Rough figures, taken from calculations and perturbed at random.

The table lists the approximate HSE06 association energy ((C_O-Hf_Ga)⁺¹ from C_O⁰ + Hf_Ga⁺¹, isolated defects minus complex) for the C–Hf complex (C_O–Hf_Ga) in β-Ga₂O₃ as -0.2 eV.
Here the segregation energy with respect to a bulk site for Sb substituting for Si in atomic plane 3 of the interface between amorphous Ti₀.₅₀(Si,Ge)0.50 and Si₀.₅Ge₀.₅ (site 2, coordinated by 2 Ge and 2 Si, sample 12) is given by approximate r2SCAN (Ansatz, on VASP's structure, k points: 4, spin orbit: False) as -1.0 eV.
Method: approximate r2SCAN; property: energy at the Ge site in bulk Si₀.₂₅Ge₀.₇₅ relative to the main interface site; structure: Mg in place of Ge or Si at the interface of Ge on Si0.25Ge0.75(001) (1.59×10¹⁴ per cm²) (remark: the alloy is an ordered stand-in); value: about 0.2 eV.
At the approximate PBE0 level, the (+1/0) donor level above the valence band for the S–O complex (S_O–Oᵢ) in alpha-quartz SiO₂ is about 2.92 eV.
Applied to the Mg–Ga complex (Mg_Ga–Gaᵢ) in beta-Ga₂O₃, approximate HSE06 gives the association energy (neutral defects, isolated defects minus complex) as about 3.91 eV.
Going by approximate HSE06, the ΔE vs. main interface site (In site, 3rd atomic layer of InP) for interfacial Sc occupying Al or In lattice sites in the In₀.₅Al₀.₅As/InP(001) heterostructure (1.43·10¹⁴ at./cm²) should be about 0.00 eV.
